Task: estimate the ML-r²SCAN result for melt-quenched amorphous aluminum magnesium oxynitride (Mg/(Al+Mg) = 0.29, N/(N+O) = 0.47) (remark: a learned potential made the glass).
Answer: dielectric constant κ (static) 9.7

Q: What does ML-r²SCAN give for crystalline Hf3CoC4 on amorphous HfO2 with 2 O/nm² between them (remark: a learned potential made the glass)?
A: The unrelaxed work of adhesion is 3.77 J m⁻².

Q: What does ML-r²SCAN give for a CsWVO₆(100) slab (space group No. 14) (from the bulk band edges)?
A: The IP is 5.35 eV.

Task: estimate the ML-r²SCAN+rVV10 result for monolayer tin monosulfide in contact with titanium nitride (100).
Answer: rigid work of separation 0.74 J m⁻²

Task: estimate the ML-r²SCAN+rVV10 with HSE06 band edges result for hexagonal tungsten mononitride (0001) deposited on rhombohedral RbErS₂(101̄4), fit 2 (remark: this method failed a lab check; 4f levels left out).
Answer: n-type Schottky barrier 0.66 eV

Task: estimate the ML model of a dielectric-dependent hybrid with spin–orbit coupling result for the BiGaO₃/Na₀.₅Ag₀.₅TaO₃ heterojunction grown on SrTiO₃(001) (remark: this method failed a lab check).
Answer: ΔEc (Na₀.₅Ag₀.₅TaO₃ relative to BiGaO₃) -0.05 eV

Q: What does ML-r²SCAN, quasi-harmonic to first order give for Hf4Sc6NO4 (space group P21/c)?
A: The average linear CTE at 300 K (r2SCAN) is 7.9 ×10⁻⁶ K⁻¹.

Task: estimate the ML-r²SCAN result for Cu₃YTe₃ (space group No. 148).
Answer: effective mass of electrons 0.69 m₀

Q: What does ML-HSE06 with spin–orbit coupling give for the Al₀.₇₅Ga₀.₂₅As₀.₈₁₂₅P₀.₁₈₇₅/Hg₀.₅Cd₀.₅S₀.₉₃₇₅Se₀.₀₆₂₅ heterojunction grown on GaAs(110) (remark: this method failed a lab check)?
A: The ΔEv (Al₀.₇₅Ga₀.₂₅As₀.₈₁₂₅P₀.₁₈₇₅ relative to Hg₀.₅Cd₀.₅S₀.₉₃₇₅Se₀.₀₆₂₅) is 0.37 eV.

Task: estimate the ML-HSE06 with spin–orbit coupling result for Al0.4375Ga0.5625As0.8125Sb0.1875/InP on InP(001) (remark: this method failed a lab check).
Answer: ΔEc (InP relative to Al₀.₄₃₇₅Ga₀.₅₆₂₅As₀.₈₁₂₅Sb₀.₁₈₇₅) -0.37 eV

Q: What does ML-r²SCAN give for a Sc₂NiIr(110) slab (space group No. 123)?
A: The E_surf is 1.68 J m⁻².

Q: What does ML-r²SCAN+rVV10 give for a LiTlGeF₆(101̄0) slab (space group No. 163)?
A: The IP is 7.52 eV.